Surrogate-model predictions

P4/mmm MnPt(110)/P4/mmm MnIr(110) stack by ML-estimated r²SCAN+rVV10 -> ideal work of separation 4.84 J m⁻²